Surrogate-model predictions

Compound; Functional; Remark; Ideal work of separation (W_sep) [J/m2]
Ia-3 Dy2O3(110) on Fm-3m LiCl(100); ML-predicted r²SCAN+rVV10; -; 0.69
film of LaH2(110) on Cr(100); ML-predicted r²SCAN+rVV10; -; 1.41
film of WC(10-10) on LaFeO3(100); ML-predicted r²SCAN+rVV10; this method failed a lab check: work of separation; 1.35
P63/mmc Ti3AlC2(0001) on Fm-3m ScSb(100); ML-predicted r²SCAN+rVV10; -; 2.73